Estimates from a network trained on simulations for materials that may not exist (not calculations).

compound  symmetry  system  method  remark  result
TiTeO3  #1  -  ML-r2SCAN+U and HSE06  -  static dielectric constant 20.4
RhSnVO6  #102  for T = 300 K  ML-r2SCAN+U  -  isotopically pure lattice thermal conductivity 11.1 W/(m K)
Ca4Zr2Tc3N7  R-3m  (01-12) surface  ML-r2SCAN+rVV10  -  work function 2.85 eV
β-Al0.5In0.25Ga1.25O3/β-Ga1.25Al0.75O3 heterojunction (substrate: β-Al0.5Ga1.5O3(010))  -  -  an ML model of a dielectric-dependent hybrid + spin-orbit coupling  this method failed a lab check  electron barrier from the first layer into the second 0.60 eV